Surrogate-model predictions

Formula; Theory; Ideal work of separation [J/m2]
Pm-3n V3Si(111) on Pm-3m Po(100); ML-estimated r²SCAN+rVV10; 2.88
film of rhombohedral RbSmS2(10-11) on rhombohedral RbSmSe2(10-11); ML-estimated r²SCAN+rVV10; 0.91